Estimates for ideal, clean interfaces

At the ML-predicted r2SCAN+rVV10 level, the LaMg(100)/InAs(110) interface (remark: this method failed a lab check: work of separation) shows a work of separation of 1.98 J/m2.
According to ML-predicted r2SCAN+rVV10, I4/mmm WSi2(001) on I41/amd Sn(101) has a work of separation of 1.68 J/m2.
According to ML-predicted r2SCAN+rVV10, the CsPbCl3(110)/BaHI(001) interface has a work of separation of 0.26 J/m2.
At the ML-predicted r2SCAN+rVV10 level, the LaRh2(100)/Bi2GeTe4(0001) interface (remark: this method failed a lab check: work of separation) shows a work of separation of 1.72 J/m2.
According to ML-predicted r2SCAN+rVV10, P4/nmm PbBrF(001) on F-43m CdSe(110) has a work of separation of 0.32 J/m2.
According to ML-predicted r2SCAN+rVV10, the Sr2NBr(10-14)/Sm2O2Te(103) interface has a work of separation of 0.99 J/m2.
According to ML-predicted r2SCAN+rVV10, Pm-3m LaZn(111) on P6/mmm TiB2(10-11) has a work of separation of 2.7 J/m2.
At the ML-predicted r2SCAN+rVV10 level, P-3m1 MgBe2N2(0001) on Pm-3m Sr3BiN(110) shows a work of separation of 0.49 J/m2.